# Estimates from a network trained on simulations for possibly hypothetical materials (not simulated directly)

With ML-r2SCAN+rVV10, we obtain for Pb(111) in contact with AlF3(01−12) (remark: this method failed a lab check) an ideal work of separation of 0.24 J/m².
With ML-r2SCAN+rVV10, we obtain for Ir(111) in contact with CoSi2(110) (remark: this method failed a lab check) an ideal work of separation of 4.69 J/m².
Calculations on Cd(0001) in contact with Ti-terminated Ti2GaC(0001) with ML-r2SCAN+rVV10 (remark: this method failed a lab check) yield an ideal work of separation of 2.96 J/m².
With ML-r2SCAN+rVV10, we obtain for W(110) on Al-ended LiAlO2(101) (γ-LiAlO2 structure) (remark: this method failed a lab check) an ideal work of separation of 2.12 J/m².